{"compound": "CaAlO2(OH)", "space_group": "P21/c", "method": "ML-DFT-r2SCAN", "effective mass of holes [m0]": 5.0}
{"compound": "glassy In0.88Ge0.06Zn0.06O1.5", "method": "ML-r²SCAN+rVV10", "remark": "a learned potential made the glass", "formation energy E_f [eV per atom]": -1.77}